Surrogate-model predictions

cubic PbSe(111) with a tetragonal WSi₂(110) overlayer; ML-predicted r²SCAN+rVV10 (remark: this method failed a lab check: work of separation); work of separation 1.02 J m-2
tetragonal Ca₄As₂O(001) with a tetragonal FeF₂(001) overlayer; ML-predicted r²SCAN+rVV10; work of separation 2.17 J m-2
trigonal Sm₂O₂Se(011̄1) with a tetragonal YSi₂(001) overlayer; ML-predicted r²SCAN+rVV10 (remark: this method failed a lab check: work of separation); work of separation 0.88 J m-2
P6/mmm BaAg5(10-10) on Cmcm Pd3S(111); ML-predicted r²SCAN+rVV10; work of separation 2.54 J m-2
Y₂Si₂O₇(110)/Tl(0001) interface; ML-predicted r²SCAN+rVV10 (remark: this method failed a lab check: a work of adhesion's change between two substrates); work of separation 0.5 J m-2
I41md TaP(101) on I-42d AgAlTe2(101); ML-predicted r²SCAN+rVV10 (remark: this method failed a lab check: work of separation); work of separation 1.52 J m-2
orthorhombic Pt₂Ge₃(100) with an orthorhombic PtSi(100) overlayer; ML-predicted r²SCAN+rVV10; work of separation 2.86 J m-2
Fm-3m CeO2(111) on P63/mmc WS2(0001); ML-predicted r²SCAN+rVV10; work of separation 0.37 J m-2
cubic LaSb(100) with a fcc Co(100) overlayer; ML-predicted r²SCAN+rVV10; work of separation 2.18 J m-2
cubic FeSi(100) with a hexagonal Zn(0001) overlayer; ML-predicted r²SCAN+rVV10 (remark: this method failed a lab check: work of separation); work of separation 2.62 J m-2
Im-3m Ta(110) on R-3m Bi3Se4(0001); ML-predicted r²SCAN+rVV10; work of separation 3.32 J m-2
cubic Sc₃InN(100) with a monoclinic Ni₅Ge₃(110) overlayer; ML-predicted r²SCAN+rVV10; work of separation 3.09 J m-2
h-YInO₃(101̄0) with an α-MoB(001) overlayer; ML-predicted r²SCAN+rVV10 (remark: this method failed a lab check: work of separation); work of separation 1.58 J m-2
C15 LuIr₂(111) with a hcp Os(0001) overlayer; ML-predicted r²SCAN+rVV10; work of separation 5.32 J m-2
orthorhombic CaBr₂(010) with an orthorhombic AlO₂H(100) overlayer; ML-predicted r²SCAN+rVV10; work of separation 0.48 J m-2
cubic ZrRu(100) with a hexagonal TiSe(101̄0) overlayer; ML-predicted r²SCAN+rVV10; work of separation 3.3 J m-2